According to ML-HSE06 with spin–orbit coupling, the InP/In0.4375Ga0.5625As0.5625P0.4375 heterojunction grown on In0.55Ga0.45As(001) (remark: this method failed a lab check) has a conduction band step from InP to In0.4375Ga0.5625As0.5625P0.4375 of -0.08 eV.

According to ML-HSE06 with spin–orbit coupling, the GaN/In0.1875Al0.375Ga0.4375N heterojunction grown on ZnO(0001) (remark: this method failed a lab check) has a conduction band step from GaN to In0.1875Al0.375Ga0.4375N of -0.04 eV.

At the ML-HSE06 with spin–orbit coupling level, the InGaP (In fraction 0.25)/GaAs0.0625P0.3125Sb0.625 heterojunction grown on GaAs(110) (remark: this method failed a lab check) shows a conduction band step from In0.25Ga0.75P to GaAs0.0625P0.3125Sb0.625 of -0.14 eV.

According to ML-HSE06 with spin–orbit coupling, the In0.3125Al0.375Ga0.3125As0.25Sb0.75/In0.1875Al0.6875Ga0.125As heterojunction grown on GaAs0.3125Sb0.6875(001) (remark: this method failed a lab check) has a conduction band step from In0.3125Al0.375Ga0.3125As0.25Sb0.75 to In0.1875Al0.6875Ga0.125As of -0.11 eV.

At the ML-HSE06 with spin–orbit coupling level, the SiGe (Ge fraction 0.75)/ZnSTe (Te fraction 0.4375) heterojunction grown on GaAs(001) (remark: this method failed a lab check) shows a conduction band step from Si0.25Ge0.75 to ZnS0.5625Te0.4375 of 0.31 eV.

At the ML-HSE06 with spin–orbit coupling level, In0.6875Ga0.3125As/In0.5Al0.5As0.625Sb0.375 on InAs(001) (remark: this method failed a lab check) shows a conduction band step from In0.6875Ga0.3125As to In0.5Al0.5As0.625Sb0.375 of 0.77 eV.

According to ML-HSE06 with spin–orbit coupling, the InAlAs (In fraction 0.5)/In0.5Al0.0625Ga0.4375As heterojunction grown on InP(110) (remark: this method failed a lab check) has a conduction band step from In0.5Al0.5As to In0.5Al0.0625Ga0.4375As of -0.45 eV.

According to ML-HSE06 with spin–orbit coupling, the GaAsP (P fraction 0.0625)/AlP heterojunction grown on Al0.5625Ga0.4375As(110) (remark: this method failed a lab check) has a conduction band step from GaAs0.9375P0.0625 to AlP of -0.21 eV.

According to ML-HSE06 with spin–orbit coupling, the Hg0.5Zn0.5Se0.5Te0.5/Cd0.5Mg0.5S0.4375Se0.5625 heterojunction grown on InP(110) (remark: this method failed a lab check) has a conduction band step from Hg0.5Zn0.5Se0.5Te0.5 to Cd0.5Mg0.5S0.4375Se0.5625 of 0.47 eV.

At the ML-HSE06 with spin–orbit coupling level, GaSb/In0.5625Ga0.4375As on In0.75Al0.25As(001) (remark: this method failed a lab check) shows a conduction band step from GaSb to In0.5625Ga0.4375As of -0.90 eV.

According to ML-HSE06 with spin–orbit coupling, the InGaSb (In fraction 0.1875)/InGaSb (In fraction 0.25) heterojunction grown on GaAs(001) (remark: this method failed a lab check) has a conduction band step from In0.1875Ga0.8125Sb to In0.25Ga0.75Sb of -0.02 eV.

At the ML-HSE06 with spin–orbit coupling level, the Si0.09375Ge0.8125Sn0.09375/SiGe (Ge fraction 0.875) heterojunction grown on Si0.8125Ge0.1875(001) (remark: this method failed a lab check) shows a conduction band step from Si0.09375Ge0.8125Sn0.09375 to Si0.125Ge0.875 of 0.05 eV.

According to ML-HSE06 with spin–orbit coupling, In0.6875Ga0.3125As0.0625P0.9375/Zn0.125Cd0.875S on In0.25Al0.75As(001) (remark: this method failed a lab check) has a conduction band step from In0.6875Ga0.3125As0.0625P0.9375 to Zn0.125Cd0.875S of -0.30 eV.

At the ML-HSE06 with spin–orbit coupling level, the GaAsSb (Sb fraction 0.0625)/Al0.0625Ga0.9375As0.8125Sb0.1875 heterojunction grown on Ge(110) (remark: this method failed a lab check) shows a conduction band step from GaAs0.9375Sb0.0625 to Al0.0625Ga0.9375As0.8125Sb0.1875 of 0.11 eV.

At the ML-HSE06 with spin–orbit coupling level, the InAlN (In fraction 0.125)/AlGaN (Al fraction 0.6875) heterojunction grown on Al0.375Ga0.625N(0001) (remark: this method failed a lab check) shows a conduction band step from In0.125Al0.875N to Al0.6875Ga0.3125N of 0.24 eV.

According to ML-HSE06 with spin–orbit coupling, the ZnCdS (Zn fraction 0.5)/InGaP (In fraction 0.375) heterojunction grown on Ge(001) (remark: this method failed a lab check) has a conduction band step from Zn0.5Cd0.5S to In0.375Ga0.625P of 0.39 eV.